Learned estimates of DFT results for known or invented materials.

When the (110) surface plane of Rb2Ba2ZrSb2Te2 in #15 is calculated with ML-r2SCAN, the VBM depth below vacuum is 3.49 eV. We ran ML-r2SCAN+rVV10 on the (103) surface plane of potassium palladium tungsten sulfide (K2PdWS4) in #70 and found that its VBM depth below vacuum is 4.31 eV. We ran ML-r2SCAN+rVV10 on the (110) surface plane of bismuth magnesium telluride (Bi2Mg10Te7) in #36 and found that its VBM depth below vacuum is 5.30 eV. When the (001) surface plane of C14H20FNOS in #4 is calculated with ML-r2SCAN+rVV10, the VBM depth below vacuum is 5.03 eV. When the (10-13) surface plane of barium lanthanum fluoride (BaLaF5) in #194 is calculated with ML-r2SCAN+U, the VBM depth below vacuum is 8.22 eV. We ran ML-r2SCAN on the (22-1) surface plane of copper calcium sulfide (CuCa4S5) in #12 and found that its VBM depth below vacuum is 4.72 eV. When the (100) surface of Ni2Pt3O8 in C2/m is calculated with ML-r2SCAN, the VBM depth below vacuum is 5.59 eV. We ran ML-r2SCAN on the (001) surface of Rb5V2Nb3O10F10 in I4/m and found that its VBM depth below vacuum is 5.55 eV. When the (021) surface plane of C6H10N6O4 in #2 is calculated with ML-r2SCAN, the VBM depth below vacuum is 6.35 eV. We ran ML-r2SCAN+rVV10 on the (111) surface plane of cesium vanadium fluoride (Cs4VF3) in #63 and found that its VBM depth below vacuum is 1.57 eV. When the (110) surface plane of cubic antiperovskite Ca3PN is calculated with ML-r2SCAN+rVV10, the VBM depth below vacuum is 1.96 eV. When the (101) surface plane of Li5Ni4AlGe2O12 in #5 is calculated with ML-r2SCAN, the VBM depth below vacuum is 4.82 eV. When the (100) surface plane of ordered K0.875Li0.125Si in #205 is calculated with ML-r2SCAN, the VBM depth below vacuum is 2.59 eV. When the (101) surface plane of Si3O4 in #129 is calculated with ML-r2SCAN, the VBM depth below vacuum is 5.66 eV. When the (112) surface plane of potassium cobalt nitride (K2CoN) in #140 is calculated with ML-r2SCAN, the VBM depth below vacuum is 1.72 eV. We ran ML-r2SCAN+rVV10 on the (11-4) surface plane of Ba2LiTaIn2Te4 in #4 and found that its VBM depth below vacuum is 3.81 eV.